monoclinic Se6Sn2Zr (space group No. 12) / ML-r²SCAN+rVV10 / elastic tensor component C13 18 GPa
rhombohedral EuP2Se8Sr2 (space group No. 166) / ML-r²SCAN shifted to the HSE06 gap / n at 589 nm 2.6